# Learned estimates of DFT results for possibly hypothetical materials (not calculations)

Crystal	Space group	System	Theory	Remark	Result
Gd₂Lu₂Zr₃O₁₂	C2/c, No. 15	(111) face	ML-r2SCAN	-	ionization potential 6.17 eV
Th3AlC3	P4/mmm	-	ML-r2SCAN	-	ΔE_f -0.42 eV atom⁻¹
SrHfO₃(001) (orthorhombic perovskite type) covered by Fe(110)	-	-	ML-r²SCAN+rVV10 with HSE06 band edges	-	electron injection barrier 1.64 eV
Na₃US₄	Cmmm, No. 65	-	ML-r²SCAN+rVV10	without LO-TO splitting	top zone-centre optical mode 334 1/cm
Sc₃AgN	Pm3̄m, No. 221	(100) face	ML-r2SCAN	-	WF 3.06 eV
CuH₂₂C₂₁S₅N₄	Pnma, No. 62	-	ML-HSE06	-	estimated band gap 2.45 eV
hexagonal Ta₄AlC₃(0001)/tetragonal CuGaS₂(110) stack	-	-	ML-r²SCAN+rVV10	this method failed a lab check	work of separation 2.66 J/m2
TaON	C2/m	interstitial Ag	an ML model of the study of a defect (r²SCAN, against HSE06's band edges)	further charges may be stable	formation energy of the defect with the Fermi level at mid-gap, under growth conditions that favour it 0.78 eV